Source of all values: a machine-learned model estimating the named method's output, not calculations or measurements. Some random noise has been added.

In ML-predicted HSE06, the complex binding energy for neutral pair from neutral constituents (> 0 is attractive) associated with Br_O–F_i in anatase TiO2 is about 2.39 eV.
Within the ML-predicted r²SCAN+rVV10 approximation, the film-substrate work of separation (including relaxation, with the impurity remaining on the surface where it is more stable) for Nb (110) deposited over 13.5 atoms of hydrogen per square nanometre on Ta-terminated TaN (0001) (tungsten carbide structure) (remark: this method has passed no lab check, and failed one on pairs that react) takes the value 2.96 J/m2.
Evaluating the binding energy E_b (positive if bound) for neutral defects for a Ba substitutional on Si paired with a Hf substitutional on Si in zinc-blende SiGe (an ordered alloy) with ML-predicted HSE06 gives about 1.0 eV.
The complex binding energy (positive means attraction) for neutral pair from neutral constituents that ML-predicted HSE06 assigns to a nearest-neighbor Zr_Zn–Pd_i pair in ZnO is about 1.55 eV.
The table lists the ML-predicted HSE06 binding energy of the added interstitial for the defect in Ge made by adding an interstitial molybdenum atom to a monovacancy with two P substituted in its first shell (remark: all defects neutral) as about 3.6 eV.
For a single Al3NV defect in diamond cubic silicon (Fd$\bar{3}$m, No. 227), the full dissociation energy (cost of separating the cluster into a vacancy and individual dopants, all neutral) expected from ML-predicted HSE06 is 5.46 eV.
Property: association energy for neutral defects (> 0 is attractive); system: Si on As's site next to interstitial Cr in zinc-blende AlAs (F-43m); ML-predicted HSE06 value: 2.3 eV.
We report the ML-predicted r2SCAN film-substrate work of separation (including relaxation, with the impurity remaining on the surface where it is more stable) for Rh (001) on SiO2 (0001) (quartz structure) with 2.9e14 atoms/cm² of magnesium between them (remark: not checked against measurements) as 0.2 J/m2.
Question: For Re (0001) on MoSi2 (001) (molybdenum disilicide structure) with nitrogen at a coverage of 1/4 ML between them (remark: not checked against measurements), what is the relaxed work of adhesion in ML-predicted r2SCAN? Answer: 2.5 J/m2.
The ML-predicted r2SCAN prediction for the segregation energy (minimum dopant energy over interface sites minus its energy within the semiconductor) of substitutional nitrogen on the Si site at the ScNiGa2/Si (001) interface (remark: an idealized interface) is about -2.34 eV.
ML-predicted r2SCAN | interstitial gold at the Si (001) face beneath a layer of NbIr (remark: an idealized interface) | best-site segregation energy (interface minus semiconductor interior) | -1.9 eV
In the case of the complex formed when an extra hafnium atom between lattice sites joins a vacancy decorated with three Bi on adjacent substitutional sites in diamond cubic Si (Fd-3m), the trapping energy (energy released when the neutral cluster binds one more neutral interstitial) from ML-predicted HSE06 is 1.2 eV.
Within ML-predicted HSE06, the binding energy (positive if they attract) (between neutral defects) for a vacancy of Zn next to Si on Zn's site in zinc-blende ZnSe (F-43m) comes to 3.62 eV.
The ML-predicted HSE06 number for the binding energy of the added interstitial of an interstitial carbon atom trapped by a single GaV defect in silicon-I (remark: all defects neutral) is about 6.1 eV.
According to ML-predicted r²SCAN+rVV10, the film-substrate work of separation (including relaxation, with the impurity remaining on the surface where it is more stable) for Pb (111) bonded to Ta-terminated Ta2AlC (0001) (211 MAX structure) with 8.2 phosphorus atoms per square nanometre in between (remark: this method has passed no lab check, and failed one on pairs that react) equals about 0.98 J/m2.
